Estimates for ideal, clean interfaces

Within ML-r2SCAN+rVV10, ScB12(111) grown on CdTe(111)B (remark: this method failed a lab check: work of separation) is found to have an ideal work of separation of 1.2 J/m2.
Tm(10-10) grown on Pt2Ge3(001) was studied in ML-r2SCAN+rVV10, where its ideal work of separation equals 3.8 J/m2.
Within ML-r2SCAN+rVV10, TiTc(100) grown on Ba3TiS5(001) (remark: this method failed a lab check: work of separation) is found to have an ideal work of separation of 1.4 J/m2.
Within ML-r2SCAN+rVV10, tetragonal ZrO2(101) grown on IrF3(10-14) is found to have an ideal work of separation of 2.5 J/m2.